Predictions of a model fitted to DFT for real and hypothetical materials

Q: What does ML-r2SCAN+rVV10 give for glassy Se0.36Sb0.32Si0.32 (remark: a learned potential made the glass)?
A: The modulus of elasticity is 30 GPa.

Q: What does ML-r2SCAN+rVV10 give for amorphous La/Ti-doped HfO<sub>2</sub> (11 cation % La and 10 cation % Ti) (remark: a learned potential made the glass)?
A: The modulus of elasticity is 136 GPa.

Q: What does ML-r2SCAN+rVV10 give for glassy B0.53Ta0.47O1.97 (remark: a learned potential made the glass)?
A: The modulus of elasticity is 66 GPa.

Task: estimate the ML-r2SCAN+rVV10 result for glassy Pb0.61La0.26B0.13O1.2 (remark: a learned potential made the glass).
Answer: modulus of elasticity 38 GPa

Q: What does ML-DFT-r2SCAN give for melt-quenched amorphous Co0.52Fe0.31B0.17 (remark: a learned potential made the glass; the modulus is about 15% above a fully relaxed glass's)?
A: The modulus of elasticity is 173 GPa.

Q: What does ML-r2SCAN+rVV10 give for glassy Zn0.37Ga0.27Hf0.25In0.11O1.44 (remark: a learned potential made the glass)?
A: The modulus of elasticity is 110 GPa.

Q: What does ML-r2SCAN+rVV10 give for amorphous Sr52La48 oxide (remark: a learned potential made the glass)?
A: The modulus of elasticity is 59 GPa.

Q: What does ML-r2SCAN+rVV10 give for glassy Lu0.61C0.28H0.11 (2.254 g/cc) (remark: a learned potential made the glass)?
A: The modulus of elasticity is 87 GPa.

Task: estimate the ML-r2SCAN+rVV10 result for glassy silicon magnesium oxynitride (Mg/(Si+Mg) = 0.15, N/(N+O) = 0.56) (remark: a learned potential made the glass).
Answer: modulus of elasticity 170 GPa

Q: What does ML-r2SCAN+rVV10 give for glassy Sc0.7La0.22Ca0.08O1.46 (remark: a learned potential made the glass)?
A: The modulus of elasticity is 114 GPa.

Task: estimate the ML-DFT-r2SCAN result for melt-quenched amorphous Co0.73Zr0.19Y0.08 (remark: a learned potential made the glass; the modulus is about 15% above a fully relaxed glass's).
Answer: modulus of elasticity 111 GPa

Task: estimate the ML-DFT-r2SCAN result for melt-quenched amorphous Ni0.5P0.27Ta0.15Si0.08 (remark: a learned potential made the glass; the modulus is about 15% above a fully relaxed glass's).
Answer: modulus of elasticity 149 GPa

Task: estimate the ML-r2SCAN+rVV10 result for amorphous Nb42Si30Ge28 oxide (remark: a learned potential made the glass).
Answer: modulus of elasticity 55 GPa

Q: What does ML-DFT-r2SCAN give for amorphous Zr65Co18Lu17 (remark: a learned potential made the glass; the modulus is about 15% above a fully relaxed glass's)?
A: The modulus of elasticity is 64 GPa.

Task: estimate the ML-r2SCAN+rVV10 result for amorphous Zr49B37In14 oxynitride with 32% N (remark: a learned potential made the glass).
Answer: modulus of elasticity 117 GPa

Q: What does ML-r2SCAN+rVV10 give for glassy Ta0.41Ge0.23Ti0.21Bi0.15O2.13 (remark: a learned potential made the glass)?
A: The modulus of elasticity is 79 GPa.

Q: What does ML-r2SCAN+rVV10 give for amorphous Ge30Ga35Te35 (remark: a learned potential made the glass)?
A: The modulus of elasticity is 50 GPa.

Task: estimate the ML-r2SCAN+rVV10 result for glassy Zn0.61Al0.26In0.13O1.2 (remark: a learned potential made the glass).
Answer: modulus of elasticity 102 GPa

Task: estimate the ML-DFT-r2SCAN result for glassy P0.43Cu0.34Ti0.23 (remark: a learned potential made the glass; the modulus is about 15% above a fully relaxed glass's).
Answer: modulus of elasticity 108 GPa

Task: estimate the ML-r2SCAN+rVV10 result for glassy Te0.46Se0.42Si0.12 (remark: a learned potential made the glass).
Answer: modulus of elasticity 16 GPa

Q: What does ML-r2SCAN+rVV10 give for amorphous Hf62Si17Y14La7 oxide (remark: a learned potential made the glass)?
A: The modulus of elasticity is 122 GPa.

Task: estimate the ML-r2SCAN+rVV10 result for amorphous In49Al33B18 oxide (remark: a learned potential made the glass).
Answer: modulus of elasticity 107 GPa

Q: What does ML-r2SCAN+rVV10 give for glassy indium silicon oxynitride (Si/(In+Si) = 0.11, N/(N+O) = 0.42) (remark: a learned potential made the glass)?
A: The modulus of elasticity is 109 GPa.

Q: What does ML-r2SCAN+rVV10 give for glassy Ga0.73Sn0.27O1.64 (remark: a learned potential made the glass)?
A: The modulus of elasticity is 127 GPa.

Task: estimate the ML-r2SCAN+rVV10 result for amorphous Si47H25Co28 at 2.243 g/cm³ (remark: a learned potential made the glass).
Answer: modulus of elasticity 126 GPa

Task: estimate the ML-r2SCAN+rVV10 result for glassy Se0.91S0.09 (remark: a learned potential made the glass).
Answer: modulus of elasticity 11 GPa

Task: estimate the ML-r2SCAN+rVV10 result for glassy Zr0.56C0.44 (2.660 g/cc) (remark: a learned potential made the glass).
Answer: modulus of elasticity 188 GPa

Q: What does ML-r2SCAN+rVV10 give for amorphous As36Si10Te54 (remark: a learned potential made the glass)?
A: The modulus of elasticity is 19 GPa.

Q: What does ML-r2SCAN+rVV10 give for glassy Se0.54Sb0.23As0.17Te0.06 (remark: a learned potential made the glass)?
A: The modulus of elasticity is 18 GPa.

Q: What does ML-DFT-r2SCAN give for melt-quenched amorphous Co0.53Ge0.35Zr0.12 (remark: a learned potential made the glass; the modulus is about 15% above a fully relaxed glass's)?
A: The modulus of elasticity is 132 GPa.

Task: estimate the ML-r2SCAN+rVV10 result for glassy Hf0.55Nb0.38Y0.07O2.16 (remark: a learned potential made the glass).
Answer: modulus of elasticity 116 GPa

Task: estimate the ML-r2SCAN+rVV10 result for glassy yttrium oxynitride (N/(N+O) = 0.28) (remark: a learned potential made the glass).
Answer: modulus of elasticity 105 GPa